Estimated by a model fitted to DFT

formula, method, remark, work of separation [J/m²]
PrCd(111)/ZrNi3(0001) interface, estimated r2SCAN+rVV10, -, 3.07
boron phosphide (110)/Ca3GeO(121) interface, estimated r2SCAN+rVV10, -, 1.18
nickel monosilicide (001)/Na2HgO2(001) interface, estimated r2SCAN+rVV10, this method failed a lab check: work of separation, 2.22
V8N(100)/TiRe(110) interface, estimated r2SCAN+rVV10, -, 6.5